| Compound | Functional | Remark | Work of separation [J/m²] |
|---|---|---|---|
| Ti-terminated TiB2(0001)/Ag(111) interface | ML-r²SCAN+rVV10 | this method failed a lab check | 3.38 |
| TiSi-terminated Ti5Si3(0001)/TiN(001) interface | ML-r²SCAN+rVV10 | this method failed a lab check | 1.95 |
| CaF2(110)/Sn(100) interface | ML-r²SCAN+rVV10 | this method failed a lab check | 0.33 |
| Ir(001) on Bi2O3(−101) (bismite structure) | ML-r²SCAN+rVV10 | this method failed a lab check | 1.56 |
| NiSi2(111)/Rh(111) interface | ML-r²SCAN+rVV10 | this method failed a lab check | 4.33 |
| Ti2N(110)/Au(001) interface | ML-r²SCAN+rVV10 | this method failed a lab check | 3.49 |
| CuPd(110) on Ti-ended Ti2SnC(0001) (211 MAX structure) | ML-r²SCAN+rVV10 | this method failed a lab check | 4.87 |
| PbO(001)/Pb(111) interface | ML-r²SCAN+rVV10 | this method failed a lab check | 0.33 |
| Ti2N(110)/Ir(111) interface | ML-r²SCAN+rVV10 | this method failed a lab check | 4.62 |
| Mo(110) on TiO2-ended SrTiO3(001) (cubic perovskite structure) | ML-r²SCAN+rVV10 | this method failed a lab check | 2.22 |
| ZrC(110)/Ta(110) interface | ML-r²SCAN+rVV10 | this method failed a lab check | 4.93 |
| α-silicon nitride-type Si3N4(0001)/Fe(110) interface | ML-r²SCAN+rVV10 | this method failed a lab check | 2.85 |
| NaTaO3(120)/Re(0001) interface | ML-r²SCAN+rVV10 | this method failed a lab check | 1.21 |
| Ni(111) on Pt2Si(101) (ThH2 structure) | ML-r²SCAN+rVV10 | this method failed a lab check | 3.22 |
| Ir(111) on W2B(101) (CuAl2 structure) | ML-r²SCAN+rVV10 | this method failed a lab check | 5.57 |
| VN(001)/TiAl(101) interface | ML-r²SCAN+rVV10 | this method failed a lab check | 2.41 |
| Ta(110) on Al-ended LiAlO2(101) (γ-LiAlO2 structure) | ML-r²SCAN+rVV10 | this method failed a lab check | 2.29 |
| Ta-terminated Ta2AlC(0001)/Pd(111) interface | ML-r²SCAN+rVV10 | this method failed a lab check | 5.67 |
| MgAl2O4(001)/Cu3Au(111) interface | ML-r²SCAN+rVV10 | this method failed a lab check | 0.71 |
| Au(001) on Nb2O5(100) (B-type pentoxide structure) | ML-r²SCAN+rVV10 | this method failed a lab check | 0.65 |
| B-terminated VB2(0001)/Fe(110) interface | ML-r²SCAN+rVV10 | this method failed a lab check | 5.05 |
| LiYF4(101)/Ir(001) interface | ML-r²SCAN+rVV10 | this method failed a lab check | 0.56 |
| KTaO3(110)/Mo(110) interface | ML-r²SCAN+rVV10 | this method failed a lab check | 1.71 |
| Sr-terminated SrHfO3(101)/Mg(0001) interface | ML-r²SCAN+rVV10 | this method failed a lab check | 0.80 |